However they are worded, all statements below give machine-learned estimates of the named method's results, not calculations or measurements. Some random noise has been added.

As for the Zn_{Ti}-Mo_{i} complex in rutile (titanium dioxide), the binding energy (positive if they attract) (between neutral defects) with estimated DFT-HSE06 comes out at 4.7 eV.
Next is the Zn$_{\mathrm{i}}$-Zr$_{\mathrm{i}}$ associate in gallium arsenide (GaAs), where estimated DFT-HSE06 puts the binding energy (neutral pair from neutral constituents, energy released on pairing) at about 0.8 eV.
For the binding energy (positive if they attract) (between neutral defects) for N on As's site next to O on As's site in cubic BAs (F-43m), the estimated DFT-HSE06 value is 1.3 eV.
Estimated DFT-HSE06 puts the binding energy (cost of moving the two defects far apart, all species neutral) for an adsorbed W atom and one Zn atom adsorbed on the sheet on neighbouring sites in single-layer MoS2 at 1.80 eV.
The short answer is that the estimated DFT-HSE06 E_bind (energy released on pairing) for neutral defects for Bi on O's site next to Cl on O's site in bixbyite In2O3 (Ia-3) is 0.88 eV.
Here the neutral-state binding energy for the first-neighbour pair formed by P substituting for Mo and the Te monovacancy in single-layer MoTe2 is given by estimated DFT-HSE06 as about 1.9 eV.
At the estimated DFT-HSE06 level, the binding energy E_b for neutral pair from neutral constituents (positive means attraction) for a pair made of silicon at the molybdenum position and palladium at the molybdenum position in 2H-molybdenum disulfide is about 1.1 eV.
Modelling interstitial Li next to interstitial Nb in rhombohedral LaAlO3 (R-3c) with estimated DFT-HSE06, one finds that the association energy (positive if bound) for neutral pair from neutral constituents is about 1.1 eV.
Estimated DFT-HSE06 | the complex formed by nitrogen incorporated on the arsenic sublattice and beryllium incorporated on the boron sublattice in zincblende boron arsenide | E_b (neutral defects, positive if bound) | about 1.71 eV
Applied to a complex of a Re-for-Hf substitution and the vanadium interstitial in HfO₂ (Pca2₁), estimated DFT-HSE06 gives the E_b (energy cost of separating the pair) for neutral pair from neutral constituents as about 5.8 eV.
The estimated DFT-HSE06 association energy (neutral defects, energy cost of separating the pair) for H on O's site next to interstitial Cl in Si2N2O (Cmc21) is 2.6 eV.
Modelling Mg on Ge's site next to interstitial Sc in alpha-quartz GeO2 (P3121) with estimated DFT-HSE06, one finds that the complex binding energy (neutral pair from neutral constituents, energy released on pairing) is about 7.91 eV.
Estimated DFT-HSE06 predicts the pair binding energy (energy of the isolated neutral defects minus that of the neutral pair) for one Ta atom adsorbed on the sheet in the first coordination shell of the B adatom in single-layer MoTe2 to be 0.0 eV.
